Estimated by a model fitted to DFT

Within ML-estimated DFT-HSE06, Si substituting for Ca paired with Sr substituting for Ca in CaF2 (calcium fluoride) (Fm-3m) (remark: shallow levels aren't counted) is found to have a (+2/0) level relative to the valence band maximum of 6.51 eV.
Within ML-DFT-HSE06, Ti substituting for Zr paired with K at an interstitial site in baddeleyite (zirconia) (remark: shallow levels aren't counted) is found to have a (0/-1) level relative to the valence band maximum of 4.84 eV.
Within surrogate DFT-HSE06, As substituting for Si paired with Fe at an interstitial site in quartz (silica) (P3221) (remark: shallow levels aren't counted) is found to have a (+2/+1) level relative to the valence band maximum of 1.56 eV.
Zr on In's site next to interstitial Cr in bixbyite In2O3 (Ia-3) was studied in estimated DFT-HSE06 (remark: shallow levels aren't counted), where its (+2/+1) level relative to the valence band maximum equals 2.08 eV.
Within estimated DFT-HSE06, Ca substituting for Al paired with Hf substituting for Al in zincblende aluminum arsenide (F-43m) (remark: shallow levels aren't counted) is found to have a (+1/0) level relative to the valence band maximum of 0.01 eV.
A Zn substitutional paired with vanadium at an interstitial site in diamond cubic silicon was studied in ML-DFT-HSE06 (remark: shallow levels aren't counted), where its (+1/0) level relative to the valence band maximum equals 0.44 eV.
Within surrogate DFT-HSE06, C substituting for Ce paired with Cl at an interstitial site in ceria (CeO2) (Fm-3m) (remark: shallow levels aren't counted) is found to have a (-1/-3) level relative to the valence band maximum of 3.08 eV.
Within surrogate DFT-HSE06, Ti substituting for Si paired with Na at an interstitial site in zircon-type ZrSiO4 (remark: shallow levels aren't counted) is found to have a (0/-1) level relative to the valence band maximum of 5.73 eV.